Crystal & Space group & Theory & Remark & Result \\
\hline
interface of Mg0.125Zn0.875O with Cd0.25Zn0.75O grown on GaN(10−10) & - & ML-HSE06+SOC & this method failed a lab check & CBO (Cd0.25Zn0.75O relative to Mg0.125Zn0.875O) -0.7 eV \\
Ni3Si on Cd2SeTe(110) & - & ML-DFT-r2SCAN & - & energy per unit interface area 1.4 J/m^2 \\
film of Cmcm NiB(111) on Imm2 Cu2SnTe3(010) & - & ML-r2SCAN+rVV10 & this method failed a lab check & work of separation W_sep 1.1 J/m^2 \\
rhombohedral CsScSe2(10-14) & R-3m, no. 166 & ML-DFT-r2SCAN & - & VBM depth below vacuum 4.3 eV \\
monoclinic KSi3CN5 & P2/c, no. 13 & ML-DFT-r2SCAN & - & shear modulus μ 58 GPa \\
triclinic PaVO5 & P1, no. 1 & ML-DFT-r2SCAN & - & electronic contribution to the dielectric constant 4.8 \\
interface of In0.375Al0.625As0.6875Sb0.3125 with In0.5Ga0.5As grown on GaAs(001) & - & ML-HSE06+SOC & this method failed a lab check & VBO (In0.375Al0.625As0.6875Sb0.3125 relative to In0.5Ga0.5As) 0.2 eV \\
a-(TiO2)0.895(Nb2O5)0.053(WO3)0.053 & - & ML-r2SCAN with HSE06's shift & a learned potential made the glass; this method failed a lab check & predicted Tauc gap 4.0 eV \\